Machine-learning estimates, not calculations

{"compound": "P63/mmc Zr2InN(0001) on a Fd-3m CoAl2O4(111) substrate", "method": "ML-r²SCAN+rVV10", "remark": "this method failed a lab check: work of separation", "work of separation [J m⁻²]": 2.45}
{"compound": "Ni(001)/NaTaO3(120)", "method": "ML-r²SCAN+rVV10", "remark": "this method failed a lab check: a work of adhesion's change between two substrates", "work of separation [J m⁻²]": 1.31}
{"compound": "Fm-3m VN(100) on a F-43m NbFeSb(110) substrate", "method": "ML-r²SCAN+rVV10", "remark": "this method failed a lab check: work of separation", "work of separation [J m⁻²]": 2.12}
{"compound": "CuAu(101)/zinc blende-type SiC(110)", "method": "ML-r²SCAN+rVV10", "remark": "this method failed its lab check", "work of separation [J m⁻²]": 2.51}
{"compound": "I-4 ZnGa2Te4(001) on a P-3m1 Ba3MgNb2O9(10-12) substrate", "method": "ML-r²SCAN+rVV10", "work of separation [J m⁻²]": 0.99}
{"compound": "Fd-3m Fe3O4(111) on Pn-3m Cu2O(111)", "method": "ML-r²SCAN+rVV10", "remark": "this method failed a lab check: work of separation", "work of separation [J m⁻²]": 1.87}
{"compound": "Pm-3m MgAu(110) on P63/mmc Re(0001)", "method": "ML-r²SCAN+rVV10", "work of separation [J m⁻²]": 2.92}
{"compound": "P4/mmm MnIr(112) on a Fm-3m Ir(100) substrate", "method": "ML-r²SCAN+rVV10", "work of separation [J m⁻²]": 5.09}